Estimates, from a fitted model

# ML-estimated total thermal conductivity [W m⁻¹ K⁻¹]; ML-estimated coefficient of thermal expansion [10⁻⁶/K]
Pnma O5SeZr: 4.2, 4.2
Gd2Lu2O19Rb2W4: 2.6, 10
As7Co12Sr2: 2.0, 15
Ag9LiTe5: 0.23, 22
BrHg2I2Rb: 0.23, 43
GeO4Sn: 37, 4.7
InP2S6Tl: 0.9, 17
NbRbTe3: 0.9, 25
I3RbTl2: 0.31, 36
LuNaO8W2: 2.8, 10
Ni3Si2Te6: 5.7, 14
Cl3Hf: 9, 25
Al2BaSe6Sn: 0.58, 11
Cl5V: 1.3, 31
AgBSe2: 1.0, 9
LiS0.06Cl0.94: 2.3, 44